Co7Fe (Fm-3m) is described by an ML-estimated Vickers hardness of 205 HV.
OTe2 is described by an ML-estimated Vickers hardness of 210 HV.
Ru2Y is described by an ML-estimated Vickers hardness of 608 HV.
Sb2Au5 is described by an ML-estimated Vickers hardness of 252 HV.
AgBiTe is described by an ML-estimated Vickers hardness of 133 HV.
Y3GaSi is described by an ML-estimated Vickers hardness of 1442 HV.
In0.9Cd0.1 is described by an ML-estimated Vickers hardness of 45.5 HV.